Rough figures, taken from calculations and perturbed at random

[approximate HSE06] silicon, Ge_Si-Si_i pair: complex binding energy, Ge_Si(0) + Si_i(0) → Ge_Si–Si_i(0) = 0.75 eV
[approximate HSE06] rutile SnO2, first-neighbour pair formed by In occupying one Sn site and a single Sb atom replacing Sn: neutral complex dissociation energy = 2.59 eV
[approximate HSE06] α-Al2O3, substitutional N on the O site and one Zn atom in place of a host Al atom on neighbouring sites (remark: N_O–Zn_Al(+4) may not be converged; N_O(+4) may not be converged): pair binding energy for a Fermi level at the valence band's top = 1.45 eV
[approximate HSE06] β-Ga2O3, Ga vacancy directly beside Zr occupying one Ga site (remark: Zr_Ga–v_Ga can rearrange into a lower defect; v_Ga can rearrange into a lower defect): energy gain upon Zr_Ga(+1) + v_Ga(-3) → Zr_Ga–v_Ga(-2) = 1.47 eV
[approximate HSE06] tetragonal SrTiO3, complex of Al at a Ti site and Mg substituting for Ti (remark: sensitive to the host's soft mode; the perfect host can distort, which the reference lacks; the host may rearrange around Al_Ti–Mg_Ti(0); the host may rearrange around Mg_Ti(0)): binding energy (positive if they attract) (between neutral defects) = 0.32 eV
[approximate HSE06] bulk hexagonal BN, Al atom occupying a B site paired with Al in place of one B atom (remark: Al_B–Al_B(0) has rearranged away from the named sites): neutral-state association energy = 0.76 eV
[approximate HSE06] wurtzite AlN (space group P63mc), Ca_Al-Y_Al pair: binding energy (positive if they attract) (Ca_Al(+1) + Y_Al(0) → Ca_Al–Y_Al(+1)) = 0.38 eV
[approximate HSE06] wurtzite GaN, substitutional Mg on the Ga site next to C substituting for N: binding energy, neutral complex from neutral partners = 0.85 eV
[approximate HSE06] hexagonal GeO2, nearest-neighbour pair of a single O vacancy and a vacancy left by a missing Ge atom (remark: v_Ge–v_O can rearrange into a lower defect; v_Ge can rearrange into a lower defect): energy released by the reaction v_Ge(0) + v_O(+1) → v_Ge–v_O(+1) = 4.29 eV
[approximate HSE06] alpha-quartz SiO2 (space group P3221), nearest-neighbour pair of Zr substituting for Si and C on the O sublattice (remark: C_O–Zr_Si(+4) has rearranged away from the named sites; C_O–Zr_Si(+4) may not be converged; the host may rearrange around C_O–Zr_Si(+4); a lower state of C_O–Zr_Si(+4) may be missing): binding energy of the complex formed via C_O(+2) + Zr_Si(0) + 2 h⁺ → C_O–Zr_Si(+4) = 2.81 eV
[approximate HSE06] diamond-cubic Ge, extra H atom between lattice sites in the first coordination shell of the Al-on-Ge substitution: E_B (neutral) = 1.4 eV
[approximate HSE06] monoclinic ZrO2 (space group P21/c), Ge at a site normally held by Zr next to a single Al atom replacing Zr: binding energy with pair and constituents neutral = 0.02 eV